Properties predicted by machine learning for known or invented materials:

With ML-r²SCAN+rVV10, we obtain for NdYCl₃ [#12] an average electron effective mass of 1.6 mₑ.
Calculations on the Ti(101̄0) [P6₃/mmc]/AlP(110) [F4̄3m] interface, lattice match 3 with ML-r²SCAN+rVV10 with HSE06 band edges (remark: this method failed a lab check) yield an n-type SBH of 0.6 eV.
With ML-r²SCAN+rVV10 with HSE06 band edges, we obtain for an Ag(111)/NaTaO₃(001) stack an n-type SBH of 0.3 eV.
Calculations on Ti₂Ta₂Zn [#69] with ML-r2SCAN yield an unscreened plasma frequency of 4.0 eV.
With ML-r2SCAN, we obtain for a (201)-oriented surface of TiHfO₄ [#65] an IP of 7.4 eV.
Calculations on the (10-11) surface of Ba3Sc(BO3)3 [R-3] with ML-r2SCAN yield a surface energy per unit area of 0.9 J/m2.
With ML-r2SCAN, we obtain for Y₂AlTlIr₄O₁₂ [#148] a hole effective mass mp* of 3.0 mₑ.
With ML-r²SCAN+rVV10, we obtain for NbAs₂(001) [C2/m] grown on BaZnF₄(010) [Cmc2₁] (remark: this method failed a lab check) an ideal work of separation of 0.8 J/m2.